{"compound": "a-SiO2/a-HfO2 interface with Zr–Sr oxide interlayer (cation ratio 75:25)", "method": "ML-DFT-r2SCAN", "remark": "a learned potential made the glass; this method failed a lab check; the HfO2 is largely crystalline", "Vth change [V]": -0.417}